Surrogate-model predictions

crystal	symmetry	case	method	remark	result
HfO2	Pca21	Mo on Hf's site next to a vacancy of Hf	ML-estimated HSE	-	pairing energy (positive if bound) for (Mo_Hf–V_Hf)[5-] formed from Mo_Hf[1-] + V_Hf[4-] -0.43 eV
α-Al2O3	R-3c	germanium-selenium pair (Ge_Al–Se_O)	surrogate HSE	-	pairing energy (positive if bound) for (Ge_Al–Se_O)[3-] formed from Ge_Al[3-] + Se_O[0] 1.05 eV
zinc-blende GaSb	-	aluminum-molybdenum pair (Al_Ga–Mo_Ga)	ML-predicted HSE	-	pairing energy (positive if bound) for (Al_Ga–Mo_Ga)[1-] formed from Al_Ga[0] + Mo_Ga[1-] 0.03 eV
Si	Fd-3m	Pt migration by the interstitial mechanism, diamond-cubic, charge +2	surrogate r²SCAN	-	migration barrier 0.87 eV
HfZrO4	Pc	B on Hf's site next to interstitial Cu, an ordered alloy	ML-predicted HSE	-	pairing energy (positive if bound) for (B_Hf–Cu_i)[2+] formed from B_Hf[0] + Cu_i[2+] 1.66 eV
Cu2O	Pn-3m	calcium-iron pair (Ca_Cu–Fe_Cu)	ML-estimated HSE	-	pairing energy (positive if bound) for (Ca_Cu–Fe_Cu)[0] formed from Ca_Cu[1+] + Fe_Cu[1-] 0.71 eV
bixbyite In2O3	Ia-3	yttrium-oxygen pair (Y_In–O_i)	estimated HSE	-	pairing energy (positive if bound) for Fermi level in the middle of the gap 0.48 eV
cubic diamond (C)	-	defect pair of a substitutional calcium atom and a vanadium interstitial	ML-predicted HSE	-	pairing energy (positive if bound) for (Ca_C–vanadium_i)[0] formed from Ca_C[1-] + vanadium_i[1+] 4.83 eV
α-quartz GeO2	P3121	molybdenum diffusing interstitially, q = +4	ML-predicted r²SCAN	-	migration barrier 1.33 eV
periclase (MgO)	-	hafnium-vacancy pair (Hf_Mg–V_O)	estimated HSE	-	pairing energy (positive if bound) for (Hf_Mg–V_O)[4+] formed from Hf_Mg[2+] + V_O[2+] -2.02 eV
zinc-blende GaAs	-	iron-hydrogen pair (Fe_i–H_i)	ML-estimated HSE	-	pairing energy (positive if bound) for (Fe_i–H_i)[2+] formed from Fe_i[1+] + H_i[1+] -0.17 eV
ZrSiO4	I41/amd	B on Si's site next to O on Zr's site	estimated HSE	shallow levels aren't counted	(3-/4-) thermodynamic transition level above the valence band edge 5.28 eV
monoclinic ZrO2	P21/c	F on O's site next to Li on Zr's site	estimated HSE	shallow levels aren't counted	(2+/1+) thermodynamic transition level above the valence band edge 0.44 eV
ZnTe	F-43m	hydrogen-nickel pair (H_i–Ni_i)	estimated HSE	-	pairing energy (positive if bound) for (H_i–Ni_i)[1+] formed from H_i[1+] + Ni_i[0] 0.33 eV
TiO2	I41/amd	F migration by the interstitial mechanism, anatase, charge +1	ML-predicted HSE	-	migration barrier 2.06 eV
hexagonal La2O3	P-3m1	germanium-antimony pair (Ge_La–Sb_La)	ML-predicted HSE	shallow levels aren't counted	(1-/3-) thermodynamic transition level above the valence band edge 4.23 eV
2H-AlN	-	silicon-lithium pair (Si_Al–Li_i)	ML-predicted HSE	-	pairing energy (positive if bound) for (Si_Al–Li_i)[0] formed from Si_Al[1+] + Li_i[1-] 1.42 eV
bromellite (BeO)	-	boron-hafnium pair (B_Be–Hf_Be)	surrogate HSE	shallow levels aren't counted	(3-/4-) thermodynamic transition level above the valence band edge 9.3 eV
2H-MoS2	-	magnesium-titanium pair (Mg_Mo–Ti_Mo)	ML-predicted HSE	-	pairing energy (positive if bound) for (Mg_Mo–Ti_Mo)[0] formed from Mg_Mo[0] + Ti_Mo[0] 0.65 eV
zinc-blende GaP	F-43m	diffusion of the O_P-V_P complex, q = 0	surrogate r²SCAN	-	migration barrier 2.7 eV
beta-Ga2O3	-	chromium-nitrogen pair (Cr_i–N_i)	ML-predicted HSE	-	pairing energy (positive if bound) for Fermi level in the middle of the gap 0.8 eV
wurtzite ZnO	P63mc	N on O's site next to Te on O's site	estimated HSE	-	pairing energy (positive if bound) for (N_O–Te_O)[0] formed from N_O[0] + Te_O[0] 0.39 eV
zircon-type HfSiO4	I41/amd	manganese diffusing interstitially, q = +1	surrogate HSE	-	migration barrier 0.63 eV
α-quartz SiO2	P3221	carbon-lithium pair (C_i–Li_i)	estimated HSE	-	pairing energy (positive if bound) for (C_i–Li_i)[1-] formed from C_i[2-] + Li_i[1+] 3.64 eV